| crystal | space group | system | theory | remark | ionization potential (IP) [eV] |
|---|---|---|---|---|---|
| Cd(BF4)F | C2/c | (110) surface | ML-r2SCAN+U | - | 9.9 |
| Cu2MnPbO4 | R32 | (0001) surface | ML-r2SCAN+U | - | 4.3 |
| triclinic C₄H₆N₄O₄(010) surface | P1̄ | - | ML-r2SCAN+rVV10 | - | 6.3 |
| cubic Al₃BiO₆(111) surface | Ia3̄ | - | ML-r²SCAN | - | 5.6 |
| orthorhombic VMnO₄(031) surface | Imma | - | ML-r²SCAN | - | 6.7 |
| monoclinic Al₆ZnOs₄Si(100) surface | P2 | - | ML-r²SCAN | - | 4.6 |
| tetragonal Fe₂Ra₃O₆(001) surface | I4/mmm | - | ML-r2SCAN+U | - | 3.3 |
| orthorhombic CH₄O₂N₂(012) surface | P2₁2₁2₁ | - | ML-r²SCAN | - | 6.5 |
| monoclinic LiSmW₂O₈ (lithium samarium double tungstate) | P2/c | (100) surface plane | ML-r²SCAN | 4f levels left out | 7.3 |
| monoclinic Sr₂ZnAlO₇As(101) surface | P2₁ | - | ML-r²SCAN | - | 5.6 |
| orthorhombic CuKSe₄(001) surface | P2₁2₁2₁ | - | ML-r2SCAN+rVV10 | - | 4.2 |
| WMo2Te6 | P3m1 | (10-12) surface | ML-r²SCAN | - | 4.9 |
| MnOs2O8 | P-1 | (001) surface | ML-r2SCAN+rVV10 | - | 7.0 |
| orthorhombic ordered Mg₀.₅Cd₀.₅Se(120) surface | Pna2₁ | - | ML-r²SCAN | - | 6.3 |
| orthorhombic TlBrCl(010) surface | Fmm2 | - | ML-r²SCAN | - | 7.2 |
| Zn4CdTe5 | I-4 | (120) surface | ML-r2SCAN+rVV10 | - | 5.4 |
| Cu2CdSiSe4 | Pc | (010) surface | ML-r²SCAN | - | 5.1 |
| tetragonal In₂BeGeP₄(102) surface | I4̄2m | - | ML-r2SCAN+rVV10 | - | 5.5 |
| orthorhombic K₂TeSe₂(110) surface | Cmc2₁ | - | ML-r2SCAN+rVV10 | - | 4.3 |
| tetragonal Mg₂GeO₄ (magnesium orthogermanate) | I4̄2d | (110) surface plane | ML-r²SCAN | - | 7.4 |
| tetragonal CuNb₂O₆ (copper(II) niobate) | P4₂/mnm | (100) surface plane | ML-r2SCAN+U | - | 7.5 |
| rhombohedral LiInSi₂O₆(0001) surface | R3̄ | - | ML-r²SCAN | - | 6.2 |
| monoclinic WNaCa₃O₆F(001) surface | P2₁ | - | ML-r²SCAN | - | 4.8 |
| Au2InGaO6 | C2/c | (110) surface | ML-r2SCAN+U | - | 6.9 |